Estimates for ideal, clean interfaces

Im-3m Mo(110) on Cmc21 Bi2SiO5(110) / ML-r2SCAN+rVV10 (remark: this method failed a lab check: work of separation) / interface separation energy 2.2 J/m²
hexagonal tantalum disulfide (0001) with a MAX-phase Zr$_{2}$InN (0001) overlayer / ML-r2SCAN+rVV10 / interface separation energy 4.2 J/m²
NaCl-type terbium arsenide (100) with a cubic V$_{3}$Ge (100) overlayer / ML-r2SCAN+rVV10 / interface separation energy 2.2 J/m²
hexagonal scandium diboride (0001) with a hexagonal niobium gallium carbide (0001) overlayer / ML-r2SCAN+rVV10 / interface separation energy 8.4 J/m²
Fm-3m NaCl(110) on P4/nmm CaHCl(001) / ML-r2SCAN+rVV10 / interface separation energy 0.3 J/m²
cubic TmAu (110) with a monoclinic CuAl (11$\bar{2}$) overlayer / ML-r2SCAN+rVV10 / interface separation energy 2.5 J/m²
tetragonal zinc tin phosphide (110) with an orthorhombic lanthanum ferrite (100) overlayer / ML-r2SCAN+rVV10 / interface separation energy 1.4 J/m²
cubic PtSn$_{2}$ (111) with an orthorhombic copper monotelluride (001) overlayer / ML-r2SCAN+rVV10 / interface separation energy 0.5 J/m²
orthorhombic Ca$_{3}$VN$_{3}$ (100) with a cubic argon (100) overlayer / ML-r2SCAN+rVV10 / interface separation energy 0.2 J/m²
Im-3m Ta(111) on Fm-3m Co2MnSn(111) / ML-r2SCAN+rVV10 / interface separation energy 5.1 J/m²
trirutile-type magnesium tantalate (101) with a cubic ZrMo$_{2}$ (111) overlayer / ML-r2SCAN+rVV10 (remark: this method failed a lab check: work of separation) / interface separation energy 2.3 J/m²
cubic TiIr$_{3}$ (100) with a tetragonal trinickel phosphide (100) overlayer / ML-r2SCAN+rVV10 / interface separation energy 4.4 J/m²
R-3m PtCoO2(11-20) on I4/mmm Ba2HfS4(001) / ML-r2SCAN+rVV10 (remark: this method failed a lab check: work of separation) / interface separation energy 1.3 J/m²
Fm-3m Ca(110) on Pm-3m Ba3SnO(110) / ML-r2SCAN+rVV10 / interface separation energy 0.8 J/m²
hexagonal molybdenum disulfide (0001) with a cubic strontium titanate (110) overlayer / ML-r2SCAN+rVV10 / interface separation energy 0.3 J/m²
cubic perovskite rubidium calcium fluoride (100) with a trigonal IrGe$_{4}$ (10$\bar{1}$1) overlayer / ML-r2SCAN+rVV10 (remark: this method failed a lab check: work of separation) / interface separation energy 0.6 J/m²